Properties predicted by machine learning for possibly hypothetical materials

crystal	symmetry	theory	ω_p [eV]
trigonal Si9Ag2Pd4Au12	P312	ML-r2SCAN	3.79
rhombohedral La6Zn7	R-3m	ML-r2SCAN	3.01
orthorhombic CaSrNi2In4	Amm2	ML-r2SCAN	4.13
BaZn3Al3	R3m	ML-r2SCAN	4.44
cubic Lu8Mg2ScGa24Pd2	Im-3m	ML-r2SCAN	3.40
rhombohedral SrCa2LaAu4	R-3m	ML-r2SCAN	4.37
rhombohedral La3Ca2	R3c	ML-r2SCAN	1.51
Rh5Ni4In	P4/mmm	ML-r2SCAN	4.94
cubic Sc2Si10Ni2Rh3	F-43m	ML-r2SCAN	2.63
orthorhombic Sr3Fe2In3	Pnma	ML-r2SCAN	1.98
orthorhombic AlRu4Pt2	Cmmm	ML-r2SCAN	4.84
triclinic Mn3SiNi27Sn6Pt4	P1	ML-r2SCAN	2.72
tetragonal Sr2FeAg3Al4	P-4m2	ML-r2SCAN	3.24
monoclinic V4Nb5Pt2	C2/m	ML-r2SCAN	3.19
tetragonal RhZnSn4	I4/mcm	ML-r2SCAN	4.25
BeRhZn6	P6/mmm	ML-r2SCAN	5.65
orthorhombic ScMnZn17	Imm2	ML-r2SCAN	3.81
orthorhombic WTiV	Imma	ML-r2SCAN	3.50
HfIr3Co4	P4/mmm	ML-r2SCAN	4.11
tetragonal NdNi2Sn2Ge2Pd2	I4/mmm	ML-r2SCAN	4.63
La2Ti8GeIrPt9	P1	ML-r2SCAN	1.89
Ti6FePd	C2/m	ML-r2SCAN	2.58
tetragonal BaMg8Pd4	I4/mmm	ML-r2SCAN	4.56
tetragonal Mg3Sc3V2Pt24	P4/mmm	ML-r2SCAN	3.74
monoclinic Sr2VCu5Ge3Au3	Cm	ML-r2SCAN	2.71
tetragonal Ba2SrMg	P4/mmm	ML-r2SCAN	2.52
hexagonal Ni9In6Ga2Sn	P6/mmm	ML-r2SCAN	4.90
cubic CdHg8Po9	Fm-3m	ML-r2SCAN	3.06
Y3RhGa3Sn2	P-62m	ML-r2SCAN	3.11
orthorhombic Cr3CN	Cmcm	ML-r2SCAN	2.06
Mg5P3	R-3m	ML-r2SCAN+rVV10	2.05
triclinic Ca4Mg4SnPt2	P-1	ML-r2SCAN	3.06